# Estimates from a network trained on simulations for materials that may not exist (not calculations)

compound, symmetry, system, method, remark, result
RhZr₄Te₈, R3̄m, "Rh–Zr exchange defect, charge: 0", ML-r2SCAN meta-GGA, -, energy to exchange two nearby atoms 1.47 eV
Hf₇Sc₇Bi₂, Pm, -, ML-r2SCAN meta-GGA, -, bulk modulus 79 GPa
"R3m GeTe(11-20) on F-43m ScPtSb(100), fit 2", -, -, ML-r²SCAN+rVV10 with HSE06 band edges, -, valence offset (film less substrate) -0.38 eV
R-3m AgScO2(0001) on R-3m Ba3P2O8(0001), -, -, ML-r²SCAN+rVV10, this method failed a lab check, work of separation 1.31 J/m²
CaAg contact to Si(111), -, -, ML-r²SCAN with HSE06 band edges, this method failed a lab check, electron barrier 0.43 eV
(011) YBiPdSe₃ surface, Cmcm, -, ML-r2SCAN meta-GGA, -, surface energy 0.38 J/m2
CaSnO₃/SrSnO₃ heterojunction grown on PbHfO₃(001), -, -, an ML model of a dielectric-dependent hybrid+SOC, this method failed a lab check, electron barrier from the first layer into the second -0.27 eV
Ga₁₃Ge₂₀Sb₁₉Te₄₄Se₄ glass, -, -, ML-r²SCAN+D3, a learned potential made the glass, formation energy -0.06 eV/atom
Sc₂Mo₃O₁₂, Pbcn, -, ML-r2SCAN meta-GGA, without LO-TO splitting, highest zone-center phonon frequency 1014 cm-1
Gd2PbO5, C2/c, "Gd and Pb on each other's sites, charge: 0", ML-r2SCAN meta-GGA, -, energy to exchange two nearby atoms 1.00 eV
Si₀.₉₄La₀.₀₆O₀.₅₂N₀.₉₆₆ glass, -, -, ML-r²SCAN+rVV10, a learned potential made the glass, Young's modulus 180 GPa
(101̄3) Y₂AgAuS₄ surface, P6̄m2, -, ML-r2SCAN meta-GGA, -, ionization energy 5.66 eV
Sr₃CdTa₂O₉, P3̄m1, -, ML-r2SCAN meta-GGA, -, hole mass 1.52 m_e
Cu3Au(111) on PbWO4(101) (scheelite structure), -, -, ML-r²SCAN+rVV10 with HSE06 band edges, -, electron barrier 2.07 eV
Li₃SbO₃, I4̄3m, Sb-on-Li antisite, ML-r²SCAN with HSE06 band edges, further charges may be stable, transition level above valence band (0/-1) 3.33 eV
Na₄MgSi₂GeAs₃N₁₁, I4̄, -, ML-r2SCAN meta-GGA, -, static dielectric constant 9.1
In₀.₀₆₂₅Al₀.₆₂₅Ga₀.₃₁₂₅N/In₀.₃₁₂₅Al₀.₁₈₇₅Ga₀.₅N heterojunction grown on AlN(0001), -, -, ML-HSE06+SOC, this method failed a lab check, electron barrier from the first layer into the second -1.17 eV
(001) Y₄Pd₂N surface, I4/mmm, -, ML-RPBE, -, adsorption energy of OH by RPBE -1.99 eV
Pb₂OClF(001) deposited on ZnO(112̄0), -, -, ML-r²SCAN+rVV10, this method failed a lab check, work of separation 0.89 J/m²
Zr₅₅Te₃₄Se₁₁ glass, -, -, ML-r²SCAN with HSE06's shift, a learned potential made the glass; this method failed a lab check, predicted Tauc gap 2.24 eV
amorphous Ta84La16 oxide, -, -, ML-r²SCAN+rVV10, a learned potential made the glass, formation energy -3.16 eV/atom
single-layer α-In₂Se₃ (tetrahedral In down) on a Bi(0001) electrode, -, -, ML-r²SCAN+rVV10 with HSE06 band edges, this method failed a lab check, electron barrier 0.32 eV
CaGa₄O₇(201̄) deposited on AlPO₄(0001), -, -, ML-r²SCAN+rVV10, this method failed a lab check, work of separation 2.54 J/m²
Cs₂Na₄Zn₂O₅, P4₂/mnm, -, ML-r²SCAN+rVV10, -, predicted band gap 2.20 eV